Estimates, from a fitted model

Columns: ML-estimated dielectric constant ε_∞; ML-estimated melting temperature T_m [K]; ML-estimated highest phonon frequency [meV]; ML-estimated bandgap [eV]
RbCuF3: 2.64 1055 60.2 3.2
Sc2Ge2Sb12O25: 4.55 1160 102 3.5
Ba2MgNP: 7.7 1381 68.0 1.2
Rb0.784Fe1.6Cu0.016SeS: 5.8 1155 49.0 0.72
BaZn3CuF10: 2.21 1145 71.0 4.3
Co3In2Se2 (R-3m, no. 166): 20.1 1147 36.4 0.40
YCuSe2: 7.3 1467 26.8 1.8
Ce0.94La0.06Fe4P12: 22.2 1575 62.5 0.13
CsAlS2: 3.55 1284 64.4 4.7
In0.48Ga0.52N: 5.8 1861 85.0 1.9
Cs6FeHg2Br13: 3.31 690 27.2 2.2
RbAlS2: 3.54 1269 62.9 4.6
Cs3N: 5.7 571 34.8 1.0
MgInSiP3: 8.2 1346 60.2 2.1
Li2Co3PtF15: 2.68 805 81.9 2.4
NaErF4: 2.05 1176 53.8 10.9